Hf7Cu [Fm-3m] by ML-r2SCAN meta-GGA -> bulk modulus B 107 GPa